crystal	space group	system	functional	remark	acceptor ionization energy (-/0) [eV]
BaTl4Se7	Pmn21	Tl on Se's site	ML-r2SCAN with HSE06 band edges	further charges may be stable	0.98
rhombohedral Ag3NSeO3	R3c	C substituting for N	ML-HSE	further charges may be stable	1.15
orthorhombic Ta3N5	Cmcm	Ag substituting for Ta	ML-r2SCAN with HSE06 band edges	further charges may be stable	0.84
triclinic KLi4NbS5	P-1	Nb antisite on the Li site	ML-r2SCAN with HSE06 band edges	further charges may be stable	2.76